A fitted model's guesses for materials that may not exist (not simulated directly).

Q: What does ML-r2SCAN+rVV10 give for the Sn (110)/Ti2O3 (0001) interface (remark: this method failed a lab check)?
A: The W_sep is 1.57 J/m².

Task: estimate the ML-r2SCAN+rVV10 result for the RbTmS2 (10-14)/B6As (10-11) interface (remark: this method failed a lab check).
Answer: W_sep 1.04 J/m²

Task: estimate the ML-r2SCAN+rVV10 result for Pmc21 AlGaN2(100) [wurtzite (11-20)] on F-43m GaAs(100), fit 2 (remark: this method failed a lab check).
Answer: W_sep 1.75 J/m²

Task: estimate the ML-r2SCAN+rVV10 result for the Ti2GaC (0001)/BiGaO3 (001) interface (remark: this method failed a lab check).
Answer: W_sep 3.48 J/m²

Task: estimate the ML-r2SCAN+rVV10 result for the cubic NbN (100)/La2Zr2O7 (110) interface (remark: this method failed a lab check).
Answer: W_sep 1.00 J/m²

Task: estimate the ML-r2SCAN+rVV10 result for Pna21 MgSiN2(100) on F-43m ZnSe(111)B, fit 2 (remark: this method failed a lab check).
Answer: W_sep 1.48 J/m²

Q: What does ML-r2SCAN+rVV10 give for the hexagonal BN (0001)/TiN (100) interface (remark: this method failed a lab check)?
A: The W_sep is 0.52 J/m².

Q: What does ML-r2SCAN+rVV10 give for the MoP (0001)/orthorhombic perovskite BaTiO3 (010) interface (remark: this method failed a lab check)?
A: The W_sep is 1.96 J/m².

Task: estimate the ML-r2SCAN+rVV10 result for the KH (100)/YP (100) interface (remark: this method failed a lab check).
Answer: W_sep 0.60 J/m²

Task: estimate the ML-r2SCAN+rVV10 result for the TiSi2 (111) (Fddd)/CaCO3 (10-14) interface (remark: this method failed a lab check).
Answer: W_sep 0.53 J/m²

Q: What does ML-r2SCAN+rVV10 give for Fm-3m Au(110) on P-31m PbSb2O6(11-20) (remark: this method failed a lab check)?
A: The W_sep is 1.06 J/m².

Q: What does ML-r2SCAN+rVV10 give for the Nb2GaC (0001)/HgIn (01-12) interface (remark: this method failed a lab check)?
A: The W_sep is 3.05 J/m².